## Ge(001) covered by TiPdGe
ML-r²SCAN results
interfacial energy: 0.97 J/m^2